Surrogate-model predictions

- Nb2AlC(0001) [P6_3/mmc] grown on CaCl2(100) [Pnnm]: surrogate r2SCAN+rVV10 (remark: this method failed a lab check: work of separation) interface separation energy 0.8 J/m²
- Ni3Ge(110) [Pm-3m] grown on Cu3Al(100) [Pmmn]: surrogate r2SCAN+rVV10 interface separation energy 3.9 J/m²
- P4/mmm TaRu(111) on P-31c Ti6O(0001): surrogate r2SCAN+rVV10 interface separation energy 5.1 J/m²
- LaRh(111) [Cmcm] grown on Au(100) [Fm-3m]: surrogate r2SCAN+rVV10 interface separation energy 2.6 J/m²
- I4/mmm In(001) on Pm-3m KHgF3(110): surrogate r2SCAN+rVV10 (remark: this method failed a lab check: work of separation) interface separation energy 1.5 J/m²
- Nb3Sn(111) [Pm-3n] grown on ScRh3(100) [Pm-3m]: surrogate r2SCAN+rVV10 interface separation energy 5 J/m²
- Fe(110)/O-terminated PtCoO2(01−11): surrogate r2SCAN+rVV10 (remark: this method has passed no lab check, and failed one on pairs that react) work of interfacial separation per unit area 3.2 J/m²
- PdS(101) [P4_2/m] grown on CdF2(110) [Fm-3m]: surrogate r2SCAN+rVV10 interface separation energy 0.8 J/m²
- TiAl(101) [P4/mmm] grown on KPrS2(0001) [R-3m]: surrogate r2SCAN+rVV10 (remark: this method failed a lab check: work of separation) interface separation energy 0.4 J/m²
- Rh(001)/RuB2(110): surrogate r2SCAN+rVV10 (remark: this method has passed no lab check, and failed one on pairs that react) work of interfacial separation per unit area 5 J/m²
- PbS(100) [Fm-3m] grown on HfO2(111) [Fm-3m]: surrogate r2SCAN+rVV10 interface separation energy 0.5 J/m²
- Ac(111) [Fm-3m] grown on Al4CO4(110) [Cmc2_1]: surrogate r2SCAN+rVV10 (remark: this method failed a lab check: work of separation) interface separation energy 1.5 J/m²
- Sb(0001) on NbC(001) (rock salt structure): surrogate r2SCAN+rVV10 (remark: this method has passed no lab check, and failed one on pairs that react) work of interfacial separation per unit area 0.7 J/m²
- CoAl(110)/LaGaO3(010): surrogate r2SCAN+rVV10 (remark: this method failed a lab check: a work of adhesion's change between two substrates) work of interfacial separation per unit area 2.3 J/m²
- Mg(0001) [P6_3/mmc] grown on MgTiO3(0001) [R-3]: surrogate r2SCAN+rVV10 (remark: this method failed a lab check: work of separation) interface separation energy 0.9 J/m²
- LaPt2(111) [Fd-3m] grown on WSe2(0001) [P6_3/mmc]: surrogate r2SCAN+rVV10 (remark: this method failed a lab check: work of separation) interface separation energy 1.2 J/m²
- Hf3Te2(001) [I4/mmm] grown on Al2O3(11-23) [R-3c]: surrogate r2SCAN+rVV10 (remark: this method failed a lab check: work of separation) interface separation energy 0.5 J/m²
- Fm-3m ThGe(100) on Pnnm Pd2B(010): surrogate r2SCAN+rVV10 interface separation energy 2.5 J/m²
- NiAl(110) on Al2SiO5(001) (andalusite structure): surrogate r2SCAN+rVV10 (remark: this method failed a lab check: a work of adhesion's change between two substrates) work of interfacial separation per unit area 1.1 J/m²
- CuZn(110)/Ti-terminated Ti3SiC2(0001): surrogate r2SCAN+rVV10 (remark: this method has passed no lab check, and failed one on pairs that react) work of interfacial separation per unit area 3.9 J/m²
- ThGe(100) [Fm-3m] grown on SrGa4(103) [I4/mmm]: surrogate r2SCAN+rVV10 interface separation energy 1.5 J/m²
- I41/a CaWO4(101) on R-3m B6P(01-12): surrogate r2SCAN+rVV10 interface separation energy 1 J/m²
- NiSi(111) [Pnma] grown on Cu2SnTe3(121) [Imm2]: surrogate r2SCAN+rVV10 interface separation energy 1.7 J/m²
- Cu3Au(111)/La2O3(0001): surrogate r2SCAN+rVV10 (remark: this method failed a lab check: a work of adhesion's change between two substrates) work of interfacial separation per unit area 0.9 J/m²